| Formula | Symmetry | Theory | Predicted band-gap energy [eV] |
|---|---|---|---|
| C26H26O2N10S14 | P-1 | ML-HSE | 1.87 |
| monoclinic CaNb2Sb6O15 | C2/m, monoclinic | ML-HSE | 3.25 |
| NNpO5 | Pmm2 | ML-HSE | 3.38 |
| orthorhombic LiIn3P2S2 | Fmm2, orthorhombic | ML-DD-RSH-CAM with spin-orbit coupling | 2.10 |
| orthorhombic FeAu5O | Pccm, orthorhombic | ML-HSE | 0.00 |
| PbB2Se4 | I422 | ML-HSE | 2.19 |
| tetragonal BaPdSnSe4 | I4/mcm, tetragonal | ML-HSE | 1.85 |
| rhombohedral Rb5CdSbCl12 | R-3c, rhombohedral | ML-HSE | 2.18 |
| triclinic Al2V3Si4Ge5B6O30 | P-1, triclinic | ML-HSE | 2.41 |
| triclinic BaZn2Ga6O12 | P-1, triclinic | ML-HSE | 4.01 |
| CsGeNH4F14 | I-4 | ML-evGW0 | 10.67 |
| adamite (Zn2(AsO4)(OH)) | - | ML-HSE | 4.23 |
| Sr3Sn2As4 | Fd-3m | ML-HSE | 0.44 |
| monoclinic NaH2P3O9 | P2_1/c, monoclinic | ML-HSE | 7.74 |
| tetragonal ZrP2Se6 | P4_2/m, tetragonal | ML-HSE | 1.84 |
| hexagonal BaTcH9 | P6_3/mmc, hexagonal | ML-HSE | 4.60 |